Estimates, from a fitted model

For each compound: ML-estimated coefficient of thermal conductivity [W/m·K]; ML-estimated average volume per atom [Å³]; ML-estimated bulk modulus [GPa]; ML-estimated heat of formation [eV/atom]; ML-estimated Debye temperature [K]
Ca3InSb3 is 1.32, 30.3, 39.2, -0.91, 232
Mg2.6Zn0.4Sb2 is 1.72, 26.0, 40.0, -0.44, 239
BaTb2CuO5 is 2.19, 13.87, 133, -3.06, 389
Rb4SiAu6 is 11.9, 28.5, 32.2, -0.30, 127
OsC2 is 73, 9.44, 379, 0.23, 605
CuAsHO4 is 3.71, 11.06, 54, -1.22, 385
Yb3Gd5O12 is 3.78, 14.77, 143, -3.80, 377
BC is 91, 7.63, 229, -0.05, 1337